{"formula": "ScCu on top of O-terminated diamond(111)", "xc": "ML-r2SCAN with HSE06 band edges", "remark": "this method failed a lab check", "φ_Bn [eV]": 3.96}
{"formula": "LuMn2Ge4", "sg": "I4/mmm", "case": "(411) surface", "xc": "ML-r2SCAN meta-GGA", "E_vac − E_F [eV]": 4.19}